Estimated by a model fitted to DFT

surrogate hybrid DFT (HSE06) run on C-type yttrium(III) oxide, Se-Be pair (Se_{O}–Be_{i}) (remark: shallow levels aren't counted) finished: (+5/+4) level relative to the valence band maximum = 0.04 eV
ML-predicted hybrid DFT (HSE06) run on m-zirconium oxide, Hf-In pair (HfZr–InZr) (remark: shallow levels aren't counted) finished: (+1/0) level relative to the valence band maximum = 0.41 eV
surrogate hybrid DFT (HSE06) run on α-beryllium monoxide, Mg-Si pair (MgBe–SiBe) (remark: shallow levels aren't counted) finished: (−2/−4) level relative to the valence band maximum = 9.24 eV
ML-predicted hybrid DFT (HSE06) run on alpha-aluminium oxide (R-3c, no. 167), Sn-vacancy pair (SnAl–VO) (remark: shallow levels aren't counted) finished: (−1/−2) level relative to the valence band maximum = 7.33 eV
ML-predicted hybrid DFT (HSE06) run on c-boron nitride, La-Y pair (LaB–YB) (remark: shallow levels aren't counted) finished: (0/−1) level relative to the valence band maximum = 5.79 eV
ML-predicted hybrid DFT (HSE06) run on β-trisilicon tetranitride (P63/m, no. 176), Ta-Fe pair (Ta_{Si}–Fe_{i}) (remark: shallow levels aren't counted) finished: (0/−1) level relative to the valence band maximum = 4.33 eV
ML-predicted hybrid DFT (HSE06) run on diamond cubic elemental silicon, As-Cr pair (As_{Si}–Cr_{i}) (remark: shallow levels aren't counted) finished: (+1/0) level relative to the valence band maximum = 1.1 eV
surrogate hybrid DFT (HSE06) run on zircon-type hafnium(IV) silicate, C-La pair (CO–LaHf) (remark: shallow levels aren't counted) finished: (−2/−3) level relative to the valence band maximum = 4.5 eV